Read every value below as a machine-learned estimate of what the stated method would give, not as a calculation or measurement. Some random noise has been added.

In ML-DFT (r2SCAN), the dopant segregation energy (best interface site relative to the semiconductor interior, negative if the interface is preferred) associated with one Ni atom in an interstitial position at the junction of Ba and Si(100) (remark: an idealized interface) is -0.9 eV.
Based on ML-hybrid DFT (HSE06), the binding energy of the complex (energy cost of separating the pair) for neutral pair from neutral constituents for the (Crᵢ + Ta_Ce) complex in ceria (CeO₂) (Fm-3m, No. 225) is estimated at 1.2 eV.
The entry for Ni on B's site next to interstitial Fe in BN (F-43m) records the ML-hybrid DFT (HSE06) binding energy (positive if they attract) (between neutral defects) as about 2.5 eV.
This section concerns an interstitial Cl atom at the interface that Si(100) forms with ScPt3 (remark: an idealized interface), whose segregation energy (negative when the best interface site is more stable than a site inside the semiconductor) in ML-DFT (r2SCAN) is -2.7 eV.
Method: ML-hybrid DFT (HSE06); property: binding energy (positive = bound) for neutral defects; structure: the As–Nb complex (As_O–Nb_i) in monoclinic O2Zr; value: 3.4 eV.
ML-DFT (r2SCAN) work of separation (relaxed, with the impurity staying on whichever surface gives the lower energy) for V(110) on MgAl2O4(001) with an amount of O equivalent to 0.95 ML trapped beneath the film (remark: not checked against measurements): 0.25 J m-2.
Method: ML-hybrid DFT (HSE06); property: interstitial-to-cluster binding energy; structure: the Sb4V complex in Ge with a single Ag interstitial attached (remark: all defects neutral); value: 2.33 eV.
In ML-DFT (r2SCAN), the segregation energy associated with an interface between AuAl2 (fluorite type) and SiGe(100) containing Au at an interstitial site (remark: an idealized interface) is about -2.83 eV.
Going by ML-hybrid DFT (HSE06), the trapping energy (energy released when the neutral cluster binds one more neutral interstitial) for interstitial Mn attached to a complex of one vacancy and three Si on adjoining lattice sites in α-Ge should be 4.49 eV.
Our ML-hybrid DFT (HSE06) estimate of the binding energy of the complex for neutral pair from neutral constituents (energy cost of separating the pair) for interstitial Na next to interstitial Ti in wurtzite ZnO (P63mc) is about 0.79 eV.
The ML-DFT (r2SCAN) data give the interfacial work of separation for Ir(001) on β-gallia-structured Al2O3(100) with a sheet density of 1.1e15 O atoms per cm² trapped beneath the film (remark: not checked against measurements) as about 0.2 J m-2.
Estimated relaxed adhesion energy (work per area to split the interface, minimized over which surface keeps the impurity) for Ni(111)/Ti-terminated Ti3AlC2(0001) with Mn impurities at 3.1e14 cm⁻² between film and substrate (remark: not checked against measurements) (ML-DFT (r2SCAN)): 5.1 J m-2.
The value we adopt for the ML-r2SCAN+rVV10 interfacial work of separation (both surfaces relaxed, impurity retained by the one that binds it more strongly) of Au(111) deposited over Si at 9.4 atoms per nm² on AlF3(11-20) (remark: this method failed a lab check: a work of adhesion's change between two substrates) is 0.4 J m-2.
The ML-hybrid DFT (HSE06) functional places the binding energy (positive if they attract) (between neutral defects) for the Ru(i)–Au(Ge) center in zinc-blende Si0.5Ge0.5 (modeled as an ordered alloy) at about 1.1 eV.
